ZrMo deposited on amorphous SiO₂ by ML-r2SCAN (remark: a learned potential made the glass) → unrelaxed W_sep 2.7 J m-2
Sr₃Au₂In₇ [No. 166] by ML-r2SCAN → estimated Eg 0.0 eV